formula & functional & remark & static dielectric constant \\
\hline
amorphous 73.6SiO2-9.9Al2O3-16.5CaO (mol%) & ML-DFT-r2SCAN & a learned potential made the glass & 5.69 \\